Surrogate-model predictions

[estimated HSE06] rhombohedral LaAlO3, complex of the C-on-Al substitution and one Ni atom in place of a host Al atom at nearest-neighbour separation (remark: shallow levels aren't counted): +1/0 thermodynamic level (from VBM) = 1.53 eV